Surrogate-model predictions

According to ML-predicted r2SCAN+rVV10, P63/mmc Pt2Si3(10-10) on P4/nmm LaOF(001) (remark: this method failed a lab check: work of separation) has an interfacial work of separation of 1.04 J m⁻². According to ML-predicted r2SCAN+rVV10, RbTmS₂(0001) on ScAl₃C₃(0001) has an interfacial work of separation of 0.44 J m⁻². According to ML-predicted r2SCAN+rVV10, Ti₂AlC(0001) on YSF(101̄0) (remark: this method failed a lab check: work of separation) has an interfacial work of separation of 1.73 J m⁻². According to ML-predicted r2SCAN+rVV10, NdSb(100) on Yb(110) has an interfacial work of separation of 1.18 J m⁻². According to ML-predicted r2SCAN+rVV10, Mo₂GaC(0001) on InGaSb₂(100) [zincblende (110)] (remark: this method failed a lab check: work of separation) has an interfacial work of separation of 2.75 J m⁻². At the ML-predicted r2SCAN+rVV10 level, P63/mmc Tc(10-11) on Pbam Y4C5(010) shows an interfacial work of separation of 4.08 J m⁻². According to ML-predicted r2SCAN+rVV10, HgCdTe₂(001) [zincblende (100)] on PbCl₂(100) has an interfacial work of separation of 0.25 J m⁻². According to ML-predicted r2SCAN+rVV10, Nb₃Sn(110) on NiGe(101) has an interfacial work of separation of 4.35 J m⁻². According to ML-predicted r2SCAN+rVV10, the WSi₂(110) (molybdenum disilicide type)/Rh(001) interface (remark: this method has passed no lab check, and failed one on pairs that react) has an interfacial work of separation of 5.27 J m⁻². At the ML-predicted r2SCAN+rVV10 level, Al(001) on CdF2(111) (fluorite structure) (remark: this method failed a lab check: a work of adhesion's change between two substrates) shows an interfacial work of separation of 1.03 J m⁻². At the ML-predicted r2SCAN+rVV10 level, P42/mnm MoO2(100) on P-1 CaGe2O5(100) (remark: this method failed a lab check: work of separation) shows an interfacial work of separation of 1.24 J m⁻². According to ML-predicted r2SCAN+rVV10, RuSb₂(110) on Cs₂GeF₆(110) has an interfacial work of separation of 0.36 J m⁻². According to ML-predicted r2SCAN+rVV10, LaMg₂(111) on WSi₂(110) has an interfacial work of separation of 2.79 J m⁻². At the ML-predicted r2SCAN+rVV10 level, PtSi(101) on CoPt(100) shows an interfacial work of separation of 3.78 J m⁻². According to ML-predicted r2SCAN+rVV10, P6/mmm LaCu2(0001) on Pnma Ni2Ge(101) has an interfacial work of separation of 2.75 J m⁻². At the ML-predicted r2SCAN+rVV10 level, Fm-3m Rb2TeCl6(111) on Pmmm KAuO2(001) shows an interfacial work of separation of 0.26 J m⁻².